cubic Mn2TaSi [Fm-3m] / ML-GGA-PBEsol / phonon-limited resistivity at 300 K 44.5 μΩ cm